Output of a DFT surrogate for possibly hypothetical materials:

Calculations on Na21Mg7NiAsP8 in Cm with ML-r2SCAN+rVV10 yield a Young's modulus of 43.0 GPa.

Calculations on AgZn<sub>2</sub>InS<sub>4</sub> in I-4 with ML-r2SCAN+rVV10 yield a net moment of 0.000 μB per atom.

Calculations on La<sub>3</sub>FeGaSe<sub>7</sub> in P6<sub>3</sub> with ML-r2SCAN shifted to the HSE06 gap yield a predicted onset above band gap of 0.424 eV.

With ML-r2SCAN+rVV10, we obtain for KIn<sub>5</sub>Sb<sub>6</sub>Se<sub>9</sub>S<sub>8</sub> in P2<sub>1</sub>/m a distance to the next valence band of 0.009 eV.

Calculations on SrYTl<sub>3</sub>IrPd<sub>3</sub> in I-4m2 with ML-DFT (r2SCAN) yield a width of hyperbolic range of 0.000 eV.

With ML-hybrid DFT (HSE06), we obtain for Cs2AgLi in Cmcm a predicted band gap with spin-orbit coupling of 0.12 eV.

With ML-DFT (r2SCAN), we obtain for Y<sub>2</sub>Au<sub>3</sub>Si<sub>5</sub> in Ibam a reflectance (650 nm) of 55.2 %.

With ML-DFT (r2SCAN), we obtain for Tl<sub>2</sub>AlF<sub>5</sub> in Cmcm a formation energy with spin-orbit coupling of -2.88 eV/atom.